# Estimates from a network trained on simulations for possibly hypothetical materials (not first-principles results)

Q: What does ML-DFT-r2SCAN give for BiAlCo2Nb2 (I-42d)?
A: The formation energy is -0.20 eV/atom.

Task: estimate the ML-r2SCAN+rVV10 with HSE06 band edges result for a tetragonal IrO2 (100) contact to monoclinic In2Ge2O7 (010) (remark: this method failed a lab check).
Answer: E_c − E_F at the interface 1.10 eV